Q: What does ML-r2SCAN with HSE06 band edges give for diamond(100) covered by Mo3Os (remark: this method failed a lab check)?
A: The Schottky barrier height for holes is 1.2 eV.

Q: What does ML-r2SCAN with HSE06 band edges give for CdS(0001) covered by ScZn12 (remark: this method failed a lab check)?
A: The Schottky barrier height for holes is 2.3 eV.

Q: What does ML-r2SCAN with HSE06 band edges give for CdZnTe2(001) covered by ZrCu5 (remark: this method failed a lab check)?
A: The Schottky barrier height for holes is 0.8 eV.

Q: What does ML-r2SCAN with HSE06 band edges give for 6H-SiC(0001) covered by La3Se4 (remark: this method failed a lab check)?
A: The Schottky barrier height for holes is 2.4 eV.

Q: What does ML-r2SCAN with HSE06 band edges give for Ge(111) covered by Sc (remark: this method failed a lab check)?
A: The Schottky barrier height for holes is 0.3 eV.

Q: What does ML-r2SCAN with HSE06 band edges give for PdCu on AlN(10-10) (remark: this method failed a lab check)?
A: The Schottky barrier height for holes is 2.4 eV.

Q: What does ML-r2SCAN with HSE06 band edges give for Si(100) covered by RhSn2, with interfacial N (remark: this method failed a lab check)?
A: The Schottky barrier height for holes is 0.5 eV.

Task: estimate the ML-r2SCAN with HSE06 band edges result for ZnO(000-1) covered by TiSb2 (remark: this method failed a lab check).
Answer: Schottky barrier height for holes 2.4 eV

Q: What does ML-r2SCAN with HSE06 band edges give for InP(100) covered by MoB (remark: this method failed a lab check)?
A: The Schottky barrier height for holes is 1.0 eV.

Q: What does ML-r2SCAN with HSE06 band edges give for diamond(100) covered by ZrIr3 (remark: this method failed a lab check)?
A: The Schottky barrier height for holes is 1.1 eV.

Q: What does ML-r2SCAN with HSE06 band edges give for BP(001) covered by ZrPd3 (remark: this method failed a lab check)?
A: The Schottky barrier height for holes is 0.8 eV.

Task: estimate the ML-r2SCAN with HSE06 band edges result for Si(100) covered by TiRe (remark: this method failed a lab check).
Answer: Schottky barrier height for holes 0.8 eV

Task: estimate the ML-r2SCAN with HSE06 band edges result for AlGaSb2(001) covered by ScAg4 (remark: this method failed a lab check).
Answer: Schottky barrier height for holes 0.6 eV

Task: estimate the ML-r2SCAN with HSE06 band edges result for Sc3In on c-BN(001) (remark: this method failed a lab check).
Answer: Schottky barrier height for holes 2.6 eV

Q: What does ML-r2SCAN with HSE06 band edges give for AlN(10-10) covered by RuZn3 (remark: this method failed a lab check)?
A: The Schottky barrier height for holes is 2.7 eV.

Q: What does ML-r2SCAN with HSE06 band edges give for N-terminated diamond(111) covered by V3Sn (remark: this method failed a lab check)?
A: The Schottky barrier height for holes is 3.6 eV.